Estimates, from a fitted model

ML-estimated elastic modulus [GPa]:
Sm2Hf2S7: 103
HfNb4C5: 480
Ce3WO7: 145
SiC0.9763O0.0407Fe0.015 (P63mc): 382
Pt0.98As0.02: 155
Ti2Nb3Zr2O3: 231
Sm0.6Gd0.4SbTe: 82
Nd2Pb2S7: 72
Ti0.7Ta0.3C: 510
Hf0.9Zr0.1: 134
La3O4Cl: 105
Nb6N5: 412
PrSi0.71Os2.29C: 238
Hf4ZrCN4: 419
ZrNb4CN4: 426
trigonal Ta1.52Zr0.48C0.963 (P-3m1): 329